Output of a DFT surrogate for possibly hypothetical materials:

With ML-r²SCAN, we obtain for CaIr4Ga8 (I4/mmm) a colour CIELAB (L*) of 71.5.

Calculations on rhombohedral Ag3AsS3 (R3c) with ML-r2SCAN+rVV10 yield a density of 5.47 g/cm³.